Machine-learning estimates, not calculations

When an As_{Hf}-V_{Hf} pair in monoclinic hafnium dioxide is calculated with estimated DFT-HSE06 (remark: shallow levels aren't counted), the (0/-3) defect level above the top of the valence band is 1.8 eV.